Estimated by a model fitted to DFT

With ML-estimated r2SCAN+rVV10, we obtain for Pm-3m VRh3 (111)/P63mc BeO (0001)A (remark: this method failed a lab check: work of separation) a work of separation W_sep of 2.59 J/m².
Calculations on Pm-3m BaSnO3 (110)/Fdd2 Ag2O3 (010) with ML-estimated r2SCAN+rVV10 yield a work of separation W_sep of 1.81 J/m².
With ML-estimated r2SCAN+rVV10, we obtain for Fm-3m NiSi2 (110)/Fm-3m Mg2Sn (110) (remark: this method failed a lab check: work of separation) a work of separation W_sep of 1.43 J/m².
With ML-estimated r2SCAN+rVV10, we obtain for I4/mcm RbN3 (100)/Immm Li2PdO2 (001) a work of separation W_sep of 0.53 J/m².
Calculations on Pmmn Cu3Sn(100) on P21/c MoO2(100) with ML-estimated r2SCAN+rVV10 yield a work of separation W_sep of 1.47 J/m².
Calculations on P-3m1 Pr2O2S (01-11)/R-3m TlBiS2 (01-12) with ML-estimated r2SCAN+rVV10 yield a work of separation W_sep of 0.75 J/m².
With ML-estimated r2SCAN+rVV10, we obtain for Immm V3B4 (001)/P-3m1 HfS2 (0001) (remark: this method failed a lab check: work of separation) a work of separation W_sep of 1.82 J/m².
With ML-estimated r2SCAN+rVV10, we obtain for a CuZn (110) coating on BeO (11−20) (wurtzite type) (remark: this method failed a lab check: a work of adhesion's change between two substrates) a work of separation W_sep of 0.53 J/m².